Output of a DFT surrogate for known or invented materials (not first-principles results):

Within ML-r2SCAN, B2 Co6 Ga1 (Immm) is found to have an incompressibility of 218 GPa.